Machine-learning estimates, not calculations

4H-SiC, O_Si–Crᵢ center | ML-DFT-HSE06 (remark: shallow levels aren't counted) | (0/1-) CTL above the VBM 2.64 eV
α-quartz SiO₂ in P3₂21, Te_O–Naᵢ center | surrogate DFT-HSE06 (remark: shallow levels aren't counted) | (1+/1-) CTL above the VBM 6.06 eV
m-HfO₂, Re_Hf–V_O center | estimated DFT-HSE06 (remark: shallow levels aren't counted) | (3+/2+) CTL above the VBM 3.02 eV
wurtzite AlN in P63mc, C on N's site next to interstitial Cr | ML-estimated DFT-HSE06 (remark: shallow levels aren't counted) | (3+/2+) CTL above the VBM 0.14 eV
β-Ga2O3 in C2/m, C on O's site next to interstitial C | ML-DFT-HSE06 (remark: shallow levels aren't counted) | (6+/4+) CTL above the VBM 1.19 eV
GaAs, Mn_Ga–Liᵢ center | estimated DFT-HSE06 (remark: shallow levels aren't counted) | (1+/0) CTL above the VBM 0.07 eV
bixbyite In₂O₃ in Ia-3, Hf_In–Sr_In center | estimated DFT-HSE06 (remark: shallow levels aren't counted) | (1+/0) CTL above the VBM 0.34 eV
sinoite (Si₂N₂O), F_O–Na_Si center | surrogate DFT-HSE06 (remark: shallow levels aren't counted) | (0/1-) CTL above the VBM 1.76 eV
HfZrO4 in Pc, Ti on Zr's site next to interstitial K, an ordered alloy | ML-estimated DFT-HSE06 (remark: shallow levels aren't counted) | (1+/0) CTL above the VBM 3.52 eV
diamond cubic Si in Fd-3m, Ag on Si's site next to Ge on Si's site | surrogate DFT-HSE06 (remark: shallow levels aren't counted) | (0/1-) CTL above the VBM 0.79 eV
alpha-Al₂O₃, Sc_Al–Feᵢ center | ML-DFT-HSE06 (remark: shallow levels aren't counted) | (3+/2+) CTL above the VBM 1.49 eV
C in Fd-3m, P on C's site next to Re on C's site | ML-estimated DFT-HSE06 (remark: shallow levels aren't counted) | (2+/1+) CTL above the VBM 2.5 eV